| crystal | method | remark | valence band offset of the film with respect to the substrate [eV] |
|---|---|---|---|
| P42/mnm MgF2(101) on Fm-3m PbSe(100) | ML-r²SCAN+rVV10 with HSE06 band edges | - | -5.93 |
| RbO(011) on an AlAs(110) substrate | ML-r²SCAN+rVV10 with HSE06 band edges | - | 0.85 |
| Fm-3m BaO(100) on I-42d CdGeAs2(100) | ML-r²SCAN+rVV10 with HSE06 band edges | - | -1.90 |
| Ca2SnO4(010) on an AgI(110) substrate | ML-r²SCAN+rVV10 with HSE06 band edges | - | -1.79 |
| Ba3Nb2O8(0001) on a NdScO3(001) substrate | ML-r²SCAN+rVV10 with HSE06 band edges | 4f levels left out | -1.50 |
| CdBr2(0001) [4H polytype] on a PbSb2O6(11-20) substrate | ML-r²SCAN+rVV10 with HSE06 band edges | - | -0.45 |
| SrF2(110) on an AlSb(110) substrate | ML-r²SCAN+rVV10 with HSE06 band edges | - | -6.20 |
| KBr(110) on an orthorhombic BaTiO3(010) substrate, lattice match 3 | ML-r²SCAN+rVV10 with HSE06 band edges | - | -0.27 |
| ZrOS(100) on an IrP3(100) substrate | ML-r²SCAN+rVV10 with HSE06 band edges | - | -2.66 |
| YAlO3(100) on a SrS2(112) substrate | ML-r²SCAN+rVV10 with HSE06 band edges | - | -3.25 |
| P4/nmm BiOCl(001) on R-3c InF3(0001) | ML-r²SCAN+rVV10 with HSE06 band edges | - | 2.27 |
| YN(100) on a Ba2ZnO3(001) substrate, lattice match 3 | ML-r²SCAN+rVV10 with HSE06 band edges | - | 2.20 |
| HgF2(100) on a MoSe2(0001) substrate, lattice match 2 | ML-r²SCAN+rVV10 with HSE06 band edges | - | -2.21 |
| SrHCl(001) on an YNiSb(110) substrate | ML-r²SCAN+rVV10 with HSE06 band edges | - | -3.78 |
| ε-GaSe(0001) on a Bi2OS2(001) substrate | ML-r²SCAN+rVV10 with HSE06 band edges | - | 0.01 |
| As2Se3(010) on a Rb2PbCl6(110) substrate | ML-r²SCAN+rVV10 with HSE06 band edges | - | 1.88 |